Properties predicted by machine learning (not first-principles results).

When the Nb3Pb–a-ZrO2 interface, with 2 interfacial O atoms per nm² is calculated with ML-r²SCAN (remark: a learned potential made the glass), the work of adhesion W_ad for rigid separation is 2.5 J m⁻².